Learned estimates of DFT results for materials that may not exist (not calculations)

ML-r2SCAN+rVV10 predicts that glassy Al$_{0.38}$Hf$_{0.37}$Zr$_{0.25}$O$_{0.91}$N$_{0.6}$ (remark: a learned potential made the glass) has a density of 6.61 g/cm³. ML-r2SCAN+rVV10 predicts that glassy Ta$_{2}$O$_{5}$-doped ZrO$_{2}$ (6.4 mol% Ta$_{2}$O$_{5}$) (remark: a learned potential made the glass) has a density of 5.90 g/cm³. ML-r2SCAN+rVV10 predicts that amorphous Hf45Si34Fe12Ti9 oxide (remark: a learned potential made the glass) has a density of 5.93 g/cm³. ML-r2SCAN+rVV10 gives glassy Se$_{69}$In$_{25}$Sb$_{6}$ (remark: a learned potential made the glass) a density of 5.24 g/cm³. ML-r2SCAN+rVV10 predicts that glassy Al$_{0.53}$Si$_{0.47}$O$_{1.31}$N$_{0.29}$ (remark: a learned potential made the glass) has a density of 2.83 g/cm³. ML-r2SCAN+rVV10 gives glassy Al$_{0.85}$Si$_{0.15}$O$_{0.79}$N$_{0.53}$ (remark: a learned potential made the glass) a density of 3.08 g/cm³. ML-r2SCAN+rVV10 predicts that glassy Ga$_{2}$O$_{3}$-B$_{2}$O$_{3}$-ZrO$_{2}$ (27.6 mol% ZrO$_{2}$ and 26.7 mol% B$_{2}$O$_{3}$, balance Ga$_{2}$O$_{3}$) (remark: a learned potential made the glass) has a density of 4.36 g/cm³. ML-r2SCAN+rVV10 gives glassy Se$_{69}$As$_{18}$P$_{13}$ (remark: a learned potential made the glass) a density of 4.11 g/cm³. ML-r²SCAN gives amorphous Fe83B8Cu9 (remark: a learned potential made the glass) a density of 7.62 g/cm³. ML-r2SCAN+rVV10 gives glassy Se$_{39}$Te$_{37}$Ge$_{24}$ (remark: a learned potential made the glass) a density of 4.79 g/cm³. ML-r2SCAN+rVV10 predicts that glassy Zr$_{0.42}$Hf$_{0.39}$Ge$_{0.19}$O$_{2}$ (remark: a learned potential made the glass) has a density of 6.81 g/cm³. ML-r2SCAN+rVV10 predicts that glassy Nb$_{2}$O$_{5}$-Ta$_{2}$O$_{5}$-TiO$_{2}$ (16.7 mol% Ta$_{2}$O$_{5}$ and 14.8 mol% TiO$_{2}$, balance Nb$_{2}$O$_{5}$) (remark: a learned potential made the glass) has a density of 4.71 g/cm³. ML-r²SCAN predicts that melt-quenched amorphous Ni$_{73}$B$_{20}$P$_{7}$ (remark: a learned potential made the glass) has a density of 8.11 g/cm³. ML-r2SCAN+rVV10 gives glassy Si$_{0.58}$Y$_{0.42}$O$_{0.9}$N$_{0.6}$ (remark: a learned potential made the glass) a density of 3.94 g/cm³. ML-r2SCAN+rVV10 predicts that glassy Si$_{0.63}$Al$_{0.21}$Ca$_{0.16}$O$_{1.2}$N$_{0.36}$ (remark: a learned potential made the glass) has a density of 2.73 g/cm³. ML-r2SCAN+rVV10 gives amorphous Si7Te93 (remark: a learned potential made the glass) a density of 5.48 g/cm³. ML-r2SCAN+rVV10 predicts that glassy Zn$_{37}$Te$_{37}$Si$_{26}$ (remark: a learned potential made the glass) has a density of 4.83 g/cm³. ML-r2SCAN+rVV10 gives glassy Se$_{58}$Ta$_{42}$ (remark: a learned potential made the glass) a density of 8.97 g/cm³. ML-r²SCAN predicts that amorphous Mg46Ir32Pt22 (remark: a learned potential made the glass) has a density of 10.71 g/cm³. ML-r2SCAN+rVV10 gives glassy Si$_{0.82}$B$_{0.18}$O$_{0.19}$N$_{1.15}$ (remark: a learned potential made the glass) a density of 2.87 g/cm³. ML-r²SCAN predicts that glassy Si$_{51}$Co$_{33}$Zr$_{16}$ (remark: a learned potential made the glass) has a density of 6.04 g/cm³. ML-r²SCAN gives glassy Ni$_{65}$N$_{25}$Si$_{10}$ (remark: a learned potential made the glass) a density of 7.09 g/cm³. ML-r2SCAN+rVV10 predicts that glassy Ga$_{2}$O$_{3}$-ZnO-SiO$_{2}$-SnO$_{2}$ (29.9 mol% Ga$_{2}$O$_{3}$, 13 mol% SiO$_{2}$ and 10.4 mol% SnO$_{2}$, balance ZnO) (remark: a learned potential made the glass) has a density of 5.12 g/cm³. ML-r2SCAN+rVV10 predicts that glassy La$_{2}$O$_{3}$-SrO (43.8 mol% SrO, balance La$_{2}$O$_{3}$) (remark: a learned potential made the glass) has a density of 5.66 g/cm³. ML-r2SCAN+rVV10 predicts that amorphous Si64Zr36 oxynitride with 10% N (remark: a learned potential made the glass) has a density of 3.41 g/cm³. ML-r²SCAN gives amorphous Ni54Co32B14 (remark: a learned potential made the glass) a density of 8.58 g/cm³. ML-r2SCAN+rVV10 gives glassy WO$_{3}$-P$_{2}$O$_{5}$ (27.4 mol% P$_{2}$O$_{5}$, balance WO$_{3}$) (remark: a learned potential made the glass) a density of 4.39 g/cm³. ML-r²SCAN predicts that melt-quenched amorphous Fe$_{74}$Co$_{20}$P$_{6}$ (remark: a learned potential made the glass) has a density of 7.70 g/cm³. ML-r2SCAN+rVV10 predicts that glassy Hf$_{0.52}$Al$_{0.18}$La$_{0.17}$Zn$_{0.13}$O$_{0.76}$N$_{0.62}$ (remark: a learned potential made the glass) has a density of 7.77 g/cm³. ML-r2SCAN+rVV10 predicts that glassy Ge$_{43}$In$_{40}$Sb$_{17}$ (remark: a learned potential made the glass) has a density of 6.26 g/cm³. ML-r2SCAN+rVV10 gives glassy Te$_{71}$Se$_{25}$P$_{4}$ (remark: a learned potential made the glass) a density of 5.35 g/cm³. ML-r2SCAN+rVV10 gives glassy Se$_{85}$Sn$_{9}$In$_{3}$S$_{3}$ (remark: a learned potential made the glass) a density of 4.44 g/cm³.